Surrogate-model predictions

Q: What does surrogate HSE06 give for the As_{O}–Ca_{Hf} complex in monoclinic HfO2?
A: The pair binding energy ((As_{O}–Ca_{Hf})• from As_{O}••• + Ca_{Hf}′′, energy released on pairing) is 2.27 eV.